Estimated by a model fitted to DFT

[ML-estimated r2SCAN+rVV10] I4/mcm TiSb2(101) with a P63/mmc Nb2GaC(0001) overlayer: work of separation = 3.5 J/m²
[ML-estimated r2SCAN+rVV10] P4132 Ta3Al2C(100) with a P42/mnm IrO2(110) overlayer: work of separation = 4.4 J/m²